NaTbU2P4O17 in P1 | ML-HSE06 hybrid DFT (remark: 4f levels left out) | predicted bandgap energy: 3.3 eV